Surrogate-model predictions

At the estimated DFT-HSE06 level, interstitial Ta (Ta_i) diffusion in gallium mononitride (GaN) (net charge +4) shows a migration barrier of 1.58 eV.
At the surrogate DFT-HSE06 level, a Nb atom occupying an Y lattice site complexed with a Li interstitial defect (Nb_Y–Li_i) in bixbyite yttrium sesquioxide (remark: shallow levels aren't counted) shows a trap level E_t − E_v (0/+1) of 5.28 eV.
According to ML-DFT-HSE06, interstitial Cr next to interstitial Cu in monoclinic HfO2 in P21/c has an E_b (positive means attraction) for Cr_i^•• + Cu_i^• -> (Cr_i-Cu_i)^••• of 0.03 eV.
According to surrogate DFT-HSE06, Ba on Ge's site next to N on Si's site in zinc-blende SiGe in F-43m (an ordered alloy) (remark: shallow levels aren't counted) has a trap level E_t − E_v (-1/0) of 0.59 eV.
At the ML-estimated DFT-HSE06 level, a Li atom occupying a Zr lattice site complexed with a Ti atom occupying a Zr lattice site (LiZr–TiZr) in monoclinic zirconium(IV) oxide shows an E_b (positive means attraction) for Fermi energy at mid-gap of 0.38 eV.
According to ML-estimated DFT-HSE06, Sb on a lattice site complexed with a Cr interstitial defect (Sb_Si–Cr_i) in elemental silicon (Si) has an E_b (positive means attraction) for Fermi energy at the conduction band edge of 0.08 eV.
According to estimated DFT-HSE06, a Sc atom occupying an Al lattice site complexed with a Cu interstitial defect (Sc_Al–Cu_i) in alpha-aluminum(III) oxide has an E_b (positive means attraction) for neutral defects of 1.16 eV.
At the ML-DFT-HSE06 level, F on O's site next to Na on Cu's site in Cu2O in Pn-3m shows an E_b (positive means attraction) for Fermi energy at mid-gap of 0.47 eV.
According to ML-estimated DFT-HSE06, Sn on C's site next to interstitial Cu in 4H-SiC in P63mc has an E_b (positive means attraction) for neutral defects of 0.35 eV.
According to ML-estimated DFT-HSE06, an Ag atom occupying an In lattice site complexed with a Be atom occupying an In lattice site (AgIn–BeIn) in bixbyite diindium trioxide in Ia-3 has an E_b (positive means attraction) for Ag_In^× + Be_In′ -> (Ag_In-Be_In)′ of 0.91 eV.
According to estimated DFT-HSE06, a Cd atom occupying a Ga lattice site complexed with a K atom occupying a Ga lattice site (CdGa–KGa) in beta-gallium sesquioxide has an E_b (positive means attraction) for Cd_Ga′ + K_Ga′′ -> (Cd_Ga-K_Ga)′′′ of -0.69 eV.
According to estimated DFT-HSE06, interstitial Hf (Hf_i) diffusion in α-quartz silicon(IV) oxide (net charge 0) has a migration barrier of 1.46 eV.